Machine-learning estimates, not calculations

| Formula | Symmetry | System | Functional | Remark | Result |
|---|---|---|---|---|---|
| silicon (Si) | - | Cl interstitial next to the Co interstitial | estimated HSE06 | shallow levels aren't counted | transition level above valence band (+2/+1) 0.57 eV |
| cubic scandia | - | Na substitutional on Sc next to the Na interstitial | ML-predicted HSE06 | shallow levels aren't counted | transition level above valence band (+1/-1) 0.83 eV |
| baddeleyite-type hafnia | - | Ni substitutional on Hf next to a Zr substitutional on Hf | ML-HSE06 | shallow levels aren't counted | transition level above valence band (+1/0) 0.61 eV |
| wurtzite ZnO | P63mc | interstitial Cu next to interstitial Mn | ML-HSE06 | shallow levels aren't counted | transition level above valence band (+1/0) 2.41 eV |
| α-aluminum oxide | - | Ba substitutional on Al next to a Ga substitutional on Al | estimated HSE06 | shallow levels aren't counted | transition level above valence band (+1/0) 1.18 eV |
| carbon (C) | #227 | substitutional Mg next to substitutional Ni | surrogate HSE06 | shallow levels aren't counted | transition level above valence band (-1/-2) 4.15 eV |
| aluminum nitride (AlN) | - | Mn substitutional on Al next to an Y substitutional on Al | ML-predicted HSE06 | shallow levels aren't counted | transition level above valence band (+2/+1) 0.66 eV |
| A-type lanthana | - | Mg substitutional on La next to a Si substitutional on La | ML-predicted HSE06 | shallow levels aren't counted | transition level above valence band (0/-2) 4.75 eV |
| zinc telluride (ZnTe) | - | Hf substitutional on Zn next to the Fe interstitial | ML-HSE06 | shallow levels aren't counted | transition level above valence band (+3/+2) 0.19 eV |
| gallium(III) nitride (GaN) | - | Sr substitutional on Ga next to a N self-interstitial | surrogate HSE06 | shallow levels aren't counted | transition level above valence band (0/-1) 2.46 eV |
| IGZO (InGaZnO$_{4}$) | #10 | Ba substitutional on Ga next to a Hf substitutional on Ga, atomically ordered alloy | ML-HSE06 | shallow levels aren't counted | transition level above valence band (+1/0) 0.86 eV |
| HZO (HfZrO$_{4}$) | #7 | In substitutional on Hf next to a Lu substitutional on Hf, atomically ordered alloy | estimated HSE06 | shallow levels aren't counted | transition level above valence band (+1/0) 0.5 eV |
| cubic Y2O3 | Ia-3 | Nb on Y's site next to interstitial N | ML-HSE06 | shallow levels aren't counted | transition level above valence band (+1/0) 3.39 eV |
| beta-silicon nitride | #176 | Sr substitutional on Si next to the vanadium interstitial | ML-predicted HSE06 | shallow levels aren't counted | transition level above valence band (0/-1) 3.52 eV |
| α-quartz SiO2 | P3221 | Ge on Si's site next to Te on O's site | ML-predicted HSE06 | shallow levels aren't counted | transition level above valence band (0/-1) 6.73 eV |
| quartz-type germania | - | La substitutional on Ge next to the vanadium interstitial | ML-predicted HSE06 | shallow levels aren't counted | transition level above valence band (0/-1) 5.33 eV |